Rough figures, taken from calculations and perturbed at random.

If you need the Gibbs free energy of grain boundary segregation for copper containing dissolved lead at 700 kelvin, approximate DFT-r2SCAN gives -0.7 eV.
The entry for N-vacancy-assisted migration of N-site O in β-Si3N4 (charge state +2) (remark: At the highest saddle the closed shell isn't the lowest electronic state) records the approximate DFT-HSE06 barrier to migration in the [0 0 1] direction as 5.67 eV.
Our approximate DFT-HSE06 estimate of the ΔEm for migration in the (0 0 1) plane for migration of the La interstitial in AlN (charge state +3) (remark: In r2SCAN a form with the displaced host atom further from the guest, or the host further rearranged, lies up to 1.0 eV below the lowest compact form) is 1.37 eV.
We report the approximate DFT-HSE06 pairing energy for neutral pair from neutral constituents (positive means attraction) for an Y-on-Hf substitution paired with a La-on-Zr substitution in HfZrO4 (Pc, alloy with ordered site occupancy) as 1.2 eV.
For a system consisting of migration of the Ru interstitial in corundum Al2O3 (charge state +2) (remark: At the highest saddle the closed shell isn't the lowest electronic state), the approximate DFT-HSE06 barrier to migration in the [0 0 1] direction is 5.30 eV.
The entry for Sn on Si's site next to interstitial O in alpha-quartz SiO2 (P3221) records the approximate DFT-HSE06 pairing energy for neutral pair from neutral constituents (positive means attraction) as 0.13 eV.
With exchange and correlation described by approximate DFT-HSE06, the pairing energy for C_O²⁺ + H_i¹⁺ ⇌ (C_O–H_i)³⁺ (positive means attraction) for H in an interstitial position paired with a C-on-O substitution in HfO2 (Pca21) is about 0.63 eV.
In this work, the segregation energy from bulk InAs for InAs on GaSb(001) with Cu incorporated interstitially at the interface (impurity sheet density 1.33×10¹⁴ cm⁻²) at the approximate DFT-r2SCAN level is 0.0 eV.
The entry for iridium containing dissolved bromine at 400 kelvin records the approximate DFT-r2SCAN Gibbs free energy of grain boundary segregation as about -1.9 eV.
We report the approximate DFT-HSE06 shift in band alignment of Si0.5Ge0.5 with respect to germanium for the Si0.5Ge0.5/Ge(001) heterojunction with an interfacial Ge or Si atom replaced by Sn (impurity sheet density 1.55×10¹⁴ cm⁻²) (remark: the alloy is an ordered stand-in) as 0.01 eV.
Using approximate r2SCAN+rVV10, we find that the separation work for Nb5Te4(100)/LuNbO4(010) (remark: this method failed a lab check: work of separation) is 0.7 J m-2.
The approximate DFT-r2SCAN number for the minimum segregation energy of palladium containing dissolved gallium at 650 kelvin is about -0.35 eV.
Density functional theory with approximate r2SCAN (Ansatz, unrelaxed) puts the change in electron barrier height (ΔΦB,n) for C for Si in plane 2 (site 4, with 1 Ti and 4 Si as neighbours) at a contact of amorphous Ti0.50Si0.50 on Si, sample 7 at -0.21 eV.
Modelling migration of the Sn interstitial in Si (charge state 0) (remark: In r2SCAN a form with the displaced host atom further from the guest, or the host further rearranged, lies up to 0.1 eV below the lowest compact form) with approximate DFT-HSE06, one finds that the 3D migration barrier is 0.52 eV.
For a system consisting of As on Si's site next to As on Si's site in diamond cubic Si (Fd-3m), the approximate DFT-r2SCAN E_rel (lowest found at r = 5.45 Å, q = +2, zero at the nearest pair) is about -0.32 eV.
